Approximate values: calculated results with some random noise added.

Result for substitutional B on the Al or Ga site at the AlN/GaN(0001) heterointerface (2.85×10¹⁴ per cm²), approximate r²SCAN level, energy on the Ga site in the first atomic layer of GaN relative to the main interface site: 0.04 eV.
Within the approximate r²SCAN approximation, the metastable (3−/4−) level relative to the valence band maximum for a pair made of a vacancy on the Sc sublattice and H in an interstitial position in cubic scandium oxide (Ia-3, cubic) takes the value 3.49 eV.
Applied to As in place of N at the interface of AlN on GaN(0001) (2.85×10¹⁴ per cm²), approximate HSE gives the interface segregation energy with respect to a bulk-like site in AlN as about -1.5 eV.
The approximate r²SCAN+rVV10 with HSE06 band edges data give the Schottky barrier height for electrons for Cr3C2(100) (Pnma) on a MoSe2(0001) (P6_3/mmc) substrate (remark: this method failed a lab check: a barrier's change between two metals on one substrate) as 0.65 eV.
Approximate PBE0 metastable (+/0) level relative to the valence band maximum for C on O's site next to Sc on Hf's site in HfZrO4 (Pc, an ordered alloy): about 3.7 eV.
If you need the metastable (2−/3−) level's depth below the conduction band minimum for W on Hf's site next to interstitial O in HfZrO4 (Pc, an ordered alloy), approximate HSE gives 0.2 eV.
Using approximate r²SCAN, we find that the interface segregation energy with respect to a bulk-like site in AlAs for Mg in place of Al or Ga at the interface of AlAs on GaAs(001) (0.78×10¹⁴ per cm²) is -0.2 eV.
With approximate HSE, the (2+/+) level's depth below the conduction band minimum for Nb on Ti's site next to Y on Ti's site in anatase TiO2 (I41/amd) (remark: the host may rearrange around Nb_Ti–Y_Ti(+2)) is about 2.65 eV.
Approximate r²SCAN predicts the segregation energy from bulk Si for Si0.5Ge0.5 on (001) Si with B substitution for either Ge or Si at the interface (1.69×10¹⁴ per cm²) (remark: the alloy is an ordered stand-in) to be about -0.2 eV.
